Estimates, from a fitted model

Columns: ML-estimated elastic constant C33 [gigapascals]; ML-estimated bulk modulus B [GPa]; ML-estimated Young's modulus [gigapascals]
tantalum oxide Ta3O2 = 440 290 314
Br6 C2 Ca1 Sr1 = 28 20.5 22.2
CSe = 18 6.6 9.8
Mn3.4Sn0.6 intermetallic (No. 194) = 180 85 143
Ba3MoTa0.85Nb0.15O8.5 (No. 166) = 130 76 110
PdC6 = 240 125 177
Sr2LaAl4Pt6 intermetallic = 210 125 145
C1 S1 = 8.0 4.15 6.7
Cu1 O2 S1 = 90 40.0 51
F1 Hf1 N1 = 290 182 238
GeS1.2Te0.8 = 32 20.2 29.6
iron oxide Fe8O = 260 160 196
Cd5 F1 I3 O12 (No. 176) = 100 56 56
zirconium oxide Zr2O = 290 164 220
In1 Na2 O7 P1 Pd1 = 140 82 102
magnesium zinc phosphide Mg0.1Zn0.9P2 = 120 64 101
LiAuCl4 = 32 16.6 17.7
Be3W intermetallic = 400 193 349
La2Pt5 intermetallic = 230 143 136
LaAlS3 = 140 81 92
sodium phosphide NaP3 (No. 140) = 48 19.6 29.5
calcium iron sulfide CaFe4S8 = 100 56 78
indium gallium nitride In3Ga5N8 = 310 165 216
cesium rhodium gold selenide Cs3Rh4Au3Se12 = 55 26.3 34.8